Neural-network predictions for real and hypothetical materials.

Ni2Fe3V(SbO4)6 [I4122] by ML-r2SCAN+U → K0 185 GPa